Properties predicted by machine learning for materials that may not exist (not calculations)

| Crystal | Symmetry | System | Theory | Remark | Result |
|---|---|---|---|---|---|
| AgCoOsSi | F-43m | - | ML-r2SCAN | - | bulk elastic modulus 201 GPa |
| Sn7Pb5 | Pmm2 | - | ML-r2SCAN | - | rigidity modulus 11.1 GPa |
| c-BN (001) contacted by ScPd2Ga | - | - | ML-r2SCAN | - | interface energy per unit area 3.44 J/m^2 |
| AuGa5 | Cmmm | - | ML-r2SCAN | - | bulk elastic modulus 69 GPa |
| BaAu2O4 | I41/a | N on O's site | ML-r2SCAN with HSE06 band edges | further charges may be stable | charge-state transition level (-/0) referenced to the VBM 2.48 eV |
| CsCuH3 | P-1 | - | ML-HSE06 | - | predicted band-gap energy 2.99 eV |
| amorphous Ge24Te60Se16 | - | - | ML-r2SCAN+rVV10 | a learned potential made the glass | tensile modulus 18.7 GPa |
| Ni2Pd | Immm | - | ML-r2SCAN | - | predicted band-gap energy 0.00 eV |
| Im-3m V (100)/R-3m YOF (0001) interface | - | - | ML-r2SCAN+rVV10 with HSE06 band edges | this method failed a lab check | Schottky barrier to the conduction band 1.76 eV |
| CuInHfSeS2 | Cmcm | phosphorus-for-hafnium substitution (PHf) | ML-HSE06 | further charges may be stable | charge-state transition level (-/0) referenced to the VBM 0.53 eV |
| La3IrPt2Mg3 | P-62m | - | ML-r2SCAN | - | Drude plasma frequency 3.10 eV |
| Ga0.8125In0.1875As/AlP0.1875As0.8125 heterojunction grown on GaAs(110) | - | - | ML-HSE06 + spin-orbit coupling | this method failed a lab check | conduction band step from In0.1875Ga0.8125As to AlAs0.8125P0.1875 0.18 eV |
| Cr2Os6C | P-3m1 | neutral carbon vacancy (VC), C-rich | ML-r2SCAN | - | ΔEf 1.38 eV |
| Sr8As5 | F-43m | (1 1 1) surface plane | ML-r2SCAN | - | surface energy σ 0.44 J/m^2 |
| Nb2GeCu | P4/mmm | - | ML-r2SCAN | - | Drude plasma frequency 5.30 eV |
| Ta-terminated Ta2N (0001) (ε-Fe2N type) with a Ni (111) overlayer | - | - | ML-r2SCAN+rVV10 | this method failed a lab check | ideal work of separation (W_sep) 5.75 J/m^2 |
| hafnium (Hf) | P63/mmc | single chromium impurity atom | ML-r2SCAN | - | solution energy relative to the elemental solute 0.82 eV |
| amorphous Si37B30Ti23P10 oxide | - | - | ML-r2SCAN with HSE06's shift | a learned potential made the glass; this method failed a lab check | predicted Tauc gap 4.72 eV |
| P4/nmm NaMgAs (101)/R-3m B6As (0001) stack | - | - | ML-r2SCAN+rVV10 with HSE06 band edges | - | valence band step from B6As to NaMgAs 0.72 eV |
| Ba0.5Pb0.5Hf0.75Sn0.25O3/Ca0.5Sr0.5ZrO3 heterojunction grown on SrSnO3(001) | - | - | an ML model of a dielectric-dependent hybrid + spin-orbit coupling | this method failed a lab check | valence band step from Sr0.5Ca0.5ZrO3 to Ba0.5Pb0.5Hf0.75Sn0.25O3 0.80 eV |
| NH4RbBr2 | I41/amd | (1 0 2) surface plane | ML-r2SCAN | - | ionization energy 6.02 eV |
| Ga0.75In0.25N/Ga0.125Al0.875N heterojunction grown on ZnO(10−10) | - | - | ML-HSE06 + spin-orbit coupling | this method failed a lab check | valence band step from Al0.875Ga0.125N to In0.25Ga0.75N 0.62 eV |
| Mg5Sn2 | Ibam | - | ML-r2SCAN | - | rigidity modulus 19.4 GPa |
| La2Cu3CoGe4 | P3m1 | - | ML-r2SCAN | - | ΔHf -0.50 eV/atom |